Machine-learning estimates (not simulated directly).

ML-r²SCAN run on Er4Y2K4B4Se5O32 (P-1) finished: high-frequency dielectric constant ε∞ (r2SCAN) = 3.09
ML-r²SCAN+rVV10 run on ScRbTe2 (0001) surface (P-3m1) finished: ionization potential = 1.39 eV
ML-r²SCAN+rVV10 run on CuC2OH2I homobilayer (remark: this method failed a lab check) finished: separation energy per unit area = 0.247 J/m²
ML-r²SCAN run on CrScY2S6 (P21/c) finished: average electron effective mass = 1.36 m_e
ML-r²SCAN+rVV10 run on NiAl(110) grown on La2Hf2O7(110) (remark: this method failed a lab check) finished: work of separation per unit area = 0.84 J/m²
ML-r²SCAN with HSE06's shift run on a-Si18.9Y13.4Al9.7O29N29 (remark: a learned potential made the glass; this method failed a lab check) finished: estimated Eg (Tauc) = 4.41 eV
ML-r²SCAN run on Ba2Si8N10O3 (P21), (001) surface, from the bulk band edges finished: ionization potential = 5.21 eV
ML-r²SCANh run on In2Sr3O6 (I4/mmm) finished: estimated band gap = 2.23 eV
ML-HSE06 run on V2Bi2BaO9 (Cmc21) finished: estimated band gap = 3.55 eV
ML-r²SCAN with HSE06 band edges run on titanium dioxide (I41/amd), H interstitial (remark: further charges may be stable) finished: trap level Et − Ev (+1/0) = 3.66 eV
ML-HSE06 run on Ca3Ge4 (P63/m), Al at the Ge position (remark: further charges may be stable) finished: trap level Et − Ev (0/-1) = 0.35 eV
ML-r²SCAN+rVV10 with HSE06 band edges run on SbPO4 (P21/m), Se on O's site (remark: further charges may be stable) finished: trap level Et − Ev (+1/0) = 1.09 eV
ML-r²SCAN+rVV10 with HSE06 band edges run on SrNbO3(100)/Ge(100) (remark: this method failed a lab check) finished: n-type barrier height = 0.73 eV
ML-r²SCAN run on rubidium arsenate (P63), at 300 kelvin finished: lattice thermal conductivity without isotope scattering = 0.64 W/m-K
an ML model of a dielectric-dependent hybrid with spin–orbit coupling run on KTaO3/NaSb0.5Ta0.5O3 heterojunction (substrate: SrTiO3(001)) (remark: this method failed a lab check) finished: valence band step from NaTa0.5Sb0.5O3 to KTaO3 = 0.40 eV
an ML model of the study of adsorption in HSE06 (starting from r²SCAN+rVV10's structures) run on MgMoTi2 (001) surface (P4/mmm) finished: ΔE_H* (HSE06) = -0.79 eV